Estimates for ideal, clean interfaces

With ML-predicted r²SCAN+rVV10, we obtain for La(111) on ZnF2(110) (rutile structure) (remark: this method failed a lab check: a work of adhesion's change between two substrates) an interfacial work of separation of 2.15 J m-2.

Calculations on R-3m Bi2Te3(0001) on I41/amd ThCl4(100) with ML-predicted r²SCAN+rVV10 yield an interfacial work of separation of 0.16 J m-2.

With ML-predicted r²SCAN+rVV10, we obtain for Cd(10-10) on a Hf2Ge(211) substrate an interfacial work of separation of 2.16 J m-2.

Calculations on SnSe(100) (Pnma) on a PtF4(010) substrate with ML-predicted r²SCAN+rVV10 yield an interfacial work of separation of 0.98 J m-2.

With ML-predicted r²SCAN+rVV10, we obtain for PaN(100) on a SnO(001) substrate (remark: this method failed a lab check: work of separation) an interfacial work of separation of 1.02 J m-2.

Calculations on LaPd3(111) on a LiI(110) substrate with ML-predicted r²SCAN+rVV10 (remark: this method failed a lab check: work of separation) yield an interfacial work of separation of 0.76 J m-2.

With ML-predicted r²SCAN+rVV10, we obtain for Co(0001) on Ti-ended Ti2AlN(0001) (211 MAX structure) (remark: this method has passed no lab check, and failed one on pairs that react) an interfacial work of separation of 5.26 J m-2.

Calculations on ZrIr3(100) on an Ir(110) substrate with ML-predicted r²SCAN+rVV10 yield an interfacial work of separation of 5.73 J m-2.

With ML-predicted r²SCAN+rVV10, we obtain for LaCuO3(11-20) on a HfRu(110) substrate an interfacial work of separation of 4.83 J m-2.

With ML-predicted r²SCAN+rVV10, we obtain for ZrN(100) on a CuSe2(101) substrate an interfacial work of separation of 2.17 J m-2.

Calculations on P-31m Li2ZrF6(10-10) on P63/mmc BN(0001) with ML-predicted r²SCAN+rVV10 yield an interfacial work of separation of 0.25 J m-2.

Calculations on P42/mnm RuO2(110) on Pm-3m MgAu(100) with ML-predicted r²SCAN+rVV10 yield an interfacial work of separation of 3.75 J m-2.

With ML-predicted r²SCAN+rVV10, we obtain for IrO2(100) on a TlBiTe2(10-14) substrate (remark: this method failed a lab check: work of separation) an interfacial work of separation of 1.51 J m-2.

Calculations on Ti5Te4(110) on a HgIn(01-12) substrate with ML-predicted r²SCAN+rVV10 yield an interfacial work of separation of 0.72 J m-2.

Calculations on Cu(100) on a Ti4O5(101) substrate with ML-predicted r²SCAN+rVV10 yield an interfacial work of separation of 2.84 J m-2.

Calculations on Ta(110) on NbO(110) (niobium monoxide structure) with ML-predicted r²SCAN+rVV10 (remark: this method has passed no lab check, and failed one on pairs that react) yield an interfacial work of separation of 3.89 J m-2.

With ML-predicted r²SCAN+rVV10, we obtain for BaAg2(112) on a Nb3B2(110) substrate an interfacial work of separation of 2.37 J m-2.

With ML-predicted r²SCAN+rVV10, we obtain for AcH2(111) on an Er(0001) substrate an interfacial work of separation of 1.72 J m-2.

With ML-predicted r²SCAN+rVV10, we obtain for P6/mmm YSi2(10-10) on P42/ncm AuBr(001) (remark: this method failed a lab check: work of separation) an interfacial work of separation of 0.29 J m-2.

Calculations on LuS(100) on an Ag(110) substrate with ML-predicted r²SCAN+rVV10 yield an interfacial work of separation of 1.41 J m-2.

With ML-predicted r²SCAN+rVV10, we obtain for W2B(101) on a ZnGa2Se4(100) substrate (remark: this method failed a lab check: work of separation) an interfacial work of separation of 1.88 J m-2.

Calculations on CsBr(110) on a MgGeAs2(001) substrate with ML-predicted r²SCAN+rVV10 yield an interfacial work of separation of 0.31 J m-2.

Calculations on WB(001) on a Sr3Ti2O7(001) substrate with ML-predicted r²SCAN+rVV10 (remark: this method failed a lab check: work of separation) yield an interfacial work of separation of 1.1 J m-2.

Calculations on CuSe2(010) on a Mo3B2(100) substrate with ML-predicted r²SCAN+rVV10 yield an interfacial work of separation of 3.5 J m-2.

With ML-predicted r²SCAN+rVV10, we obtain for ThGe(100) on a CdAs2O6(10-10) substrate (remark: this method failed a lab check: work of separation) an interfacial work of separation of 3.54 J m-2.

With ML-predicted r²SCAN+rVV10, we obtain for NaCl(110) on a LiF(100) substrate an interfacial work of separation of 0.3 J m-2.

With ML-predicted r²SCAN+rVV10, we obtain for body-centered cubic W(111) on a LiC(112) substrate (remark: this method failed a lab check: work of separation) an interfacial work of separation of 2.19 J m-2.

With ML-predicted r²SCAN+rVV10, we obtain for Ag(111) on a BeSiN2(010) substrate (remark: this method failed a lab check: work of separation) an interfacial work of separation of 1.14 J m-2.

Calculations on LuNiSb(100) on a BaCeO3(010) substrate with ML-predicted r²SCAN+rVV10 yield an interfacial work of separation of 1.9 J m-2.

With ML-predicted r²SCAN+rVV10, we obtain for FeNi3(111) on a Ni3Se2(10-11) substrate an interfacial work of separation of 2.41 J m-2.

With ML-predicted r²SCAN+rVV10, we obtain for P63/mmc Ti3Al(0001) on R32 Ni3Se2(10-11) an interfacial work of separation of 2.98 J m-2.

Calculations on CdCN2(11-20) on a polar orthorhombic ZrO2(210) substrate with ML-predicted r²SCAN+rVV10 yield an interfacial work of separation of 1.39 J m-2.